Approximate values: calculated results with some random noise added.

System: a pair made of Zn-site In and a missing Se atom in zinc-blende ZnSe; functional: approximate HSE06; metastable E_c − ε(0/-): 0.49 eV.
According to approximate HSE06, the metastable E_c − ε(8+/7+) for a pair made of O-site N and O-site N in anatase (TiO2) (remark: N_O–N_O(+8) has rearranged away from the named sites; N_O–N_O(+8) may not be converged; a level of N_O–N_O may be missing) equals 2.51 eV.
With exchange and correlation described by approximate HSE06, the metastable E_c − ε(2-/3-) for a pair made of Zr-site Sr and Zr-site Y in baddeleyite (ZrO2) is 4.2 eV.
With approximate HSE06, the metastable E_c − ε(2+/+) for a pair made of Se-site Cl and Se-site Cl in zinc-blende ZnSe (F-43m, no. 216) is about -0.2 eV.
